Approximate values: calculated results with some random noise added.

The approximate HSE value of the barrier to long-range migration in three dimensions for Ti migration by the interstitial mechanism in LiTaO3 (R3c, rhombohedral, charge +4) is about 3.64 eV.
Our approximate HSE estimate of the barrier to long-range migration in three dimensions for La_i migration in ordered zinc-blende Si0.5Ge0.5 (#216, charge state +3) (remark: In r2SCAN, at the highest saddle, a mostly empty level lies below the host's valence edge, so the defect may not quite hold this charge there; At the highest saddle the closed shell isn't the lowest electronic state) is about 1.2 eV.
Checked the approximate HSE migration barrier height along [0 0 1] for Pd_i migration in zircon-type hafnium silicate (#141, charge state 0) and got 0.21 eV.
Question: For Br_i migration in zinc-blende boron nitride (#216, charge state -1), what is the barrier to long-range migration in three dimensions in approximate r²SCAN? Answer: about 3.8 eV.
We report the approximate HSE migration barrier in the (0 0 1) plane for Pd_i migration in wurtzite beryllium oxide (#186, charge state 0) as about 0.68 eV.
Within approximate HSE, the barrier to long-range migration in three dimensions for Fe_i migration in diamond-cubic silicon (#227, charge state 0, unpaired electrons: 2) comes to about 1.16 eV.
Our approximate r²SCAN estimate of the barrier to long-range migration in three dimensions for diffusion of the Au_Ta-Vac_Ta complex in rock-salt tantalum carbide (#225) is 4.3 eV.
Approximate r²SCAN | diffusion of the Al_Ti-Vac_Ti complex in C54 titanium disilicide (#70) | migration barrier in the (0 0 1) plane | about 4.3 eV
Approximate r²SCAN predicts the barrier to long-range migration in three dimensions for Au migration by the interstitial mechanism in BN (F-43m, zinc-blende, charge +1) to be about 3.26 eV.
At the approximate r²SCAN level, the barrier to long-range migration in three dimensions for diffusion of the Pd_Ta-Vac_Ta complex in rock-salt tantalum carbide (#225) (remark: The lowest form has the vacancy as far from the guest as the definition allows, so they may repel, and be kept together only by the definition) is 4.1 eV.
We consider Al_i migration in polar orthorhombic hafnium oxide (#29, charge state +3) (remark: 1 of the search's elastic bands or relaxations gave no result, which could hide a lower path), for which the approximate HSE migration barrier height along [0 0 1] is 2.3 eV.
For O_i migration in bcc molybdenum (#229), the approximate r²SCAN barrier to long-range migration in three dimensions is 0.30 eV.
As for In_i migration in bixbyite scandium oxide (#206, charge state +1), the barrier to long-range migration in three dimensions with approximate HSE comes out at 1.26 eV.
With exchange and correlation described by approximate HSE, the migration barrier height along [1 1 1] for As migration by the interstitial mechanism in Y3Al5O12 (Ia-3d, garnet, charge +3) is 0.72 eV.
Evaluating the migration barrier height along [0 0 1] for Cu migration by the interstitial mechanism in ZrSiO4 (I41/amd, zircon-type, charge +2, unpaired electrons: 1) with approximate r²SCAN gives 0.4 eV.
The approximate r²SCAN result for the migration barrier height along [0 1 0] of P migration by the interstitial mechanism in Al2O3 (C2/m, θ-phase, charge -1) (remark: The lowest form's or the saddle's largest moves, in the smaller cell and then in HSE06, add up to over 0.8 Å, so HSE06's value is less sure) is about 0.7 eV.
Checked the approximate r²SCAN barrier to long-range migration in three dimensions for diffusion of the Be_Ga-Vac_Ga complex in zinc-blende gallium arsenide (#216, charge state -4) (remark: The guest and the vacancy have formal charges of one sign, so they may repel, and be kept together only by the definition) and got 2.29 eV.
[approximate HSE] The barrier to long-range migration in three dimensions for Pd migration by the interstitial mechanism in MgO (Fm-3m, rock-salt, charge +2) is about 0.84 eV.
